- AcSc5N6 (Cm): ML-r2SCAN static ε_r 62.1
- Na2MnSn7Sb2P6 (Pmc21): ML-r2SCAN static ε_r 17.0
- NpCdLi2F8 (I-4): ML-r2SCAN+U and HSE06 static ε_r 8.8
- Fr15RbH12Au4 (P3m1): ML-r2SCAN static ε_r 10.0
- NaMnSi5As4 (P1): ML-r2SCANh static ε_r 17.8
- Ni3Sb2TeSeS4 (Cc): ML-r2SCAN static ε_r 27.9
- Rb2GeBr4 (P42/m): ML-r2SCAN+rVV10 static ε_r 8.8
- BaRbPO4 (Pnma): ML-r2SCAN static ε_r 9.8
- ordered Mg0.75Hg0.25S (P-43m): ML-HSEsol static ε_r 8.2
- Np3LaK4O12 (C2/m): ML-r2SCAN+U and HSE06 static ε_r 16.0
- CrGaCuF6 (P312): ML-r2SCAN+U and HSE06 static ε_r 6.8
- ordered Hf0.5Zr0.5Ru2Si (P4/mmm): ML-r2SCAN static ε_r 52.8
- ordered W8.5Mo1.5S19 (Imm2): ML-r2SCAN+rVV10 and HSE06 static ε_r 10.3
- ReBa2AgO6 (Fm-3m): ML-r2SCAN static ε_r 32.5
- BaCaTiF7 (P21/c): ML-r2SCAN+U and HSE06 static ε_r 9.6
- LiAl2CuTe3Se (C2): ML-r2SCAN and r2SCAN+rVV10 static ε_r 8.6